Machine-learning estimates, not calculations

At the ML-predicted r2SCAN+rVV10 level, C2/m CuAl(11-2) on Cmcm TaB(001) shows a work of separation of 4 J/m². According to ML-predicted r2SCAN+rVV10, terbium arsenide (100) [Fm3̄m]/barium bromide (001) [Pnma] (remark: this method failed a lab check: work of separation) has a work of separation of 0.5 J/m². According to ML-predicted r2SCAN+rVV10, BaNb₄O₆(100) [P4/mmm]/zirconium monosulfide (001) [P4/nmm] has a work of separation of 1.4 J/m². At the ML-predicted r2SCAN+rVV10 level, P42/mnm V8N(100) on Amm2 BaTiO3(100) (remark: this method failed a lab check: work of separation) shows a work of separation of 3.3 J/m². At the ML-predicted r2SCAN+rVV10 level, titanium disilicide (010) [Cmcm]/titanium digermanide (111) [Fddd] shows a work of separation of 2.6 J/m². At the ML-predicted r2SCAN+rVV10 level, the Pt₃Sn(111)/boron nitride (0001) (layered boron nitride type) interface (remark: this method failed its lab check) shows a work of separation of 0.4 J/m². According to ML-predicted r2SCAN+rVV10, Pd₅B₂(201) [C2/c]/CsCuO(010) [Cmcm] (remark: this method failed a lab check: work of separation) has a work of separation of 0.8 J/m². According to ML-predicted r2SCAN+rVV10, platinum diphosphide (110) [Pa3̄]/calcium stannate (101̄4) [R3̄] has a work of separation of 1.5 J/m². According to ML-predicted r2SCAN+rVV10, I-42d CuInS2(110) on R-3m RbLaO2(10-14) has a work of separation of 0.7 J/m². At the ML-predicted r2SCAN+rVV10 level, Pm-3m TbZn(110) on Fd-3m C(110) (remark: this method failed a lab check: work of separation) shows a work of separation of 4 J/m². At the ML-predicted r2SCAN+rVV10 level, zirconium monosilicide (010) [Cmcm]/ZrMo₂(111) [Fd3̄m] shows a work of separation of 4.4 J/m². At the ML-predicted r2SCAN+rVV10 level, the barium(110)/monoclinic tungsten trioxide-structured tungsten trioxide (001) interface (remark: this method failed a lab check: a work of adhesion's change between two substrates) shows a work of separation of 2.6 J/m².